Al8Ga2Si2Rh7 (space group C2/c, monoclinic) | ML-DFT-r2SCAN | imaginary part of the dielectric constant due to interband transitions at 0.75 eV: 36.0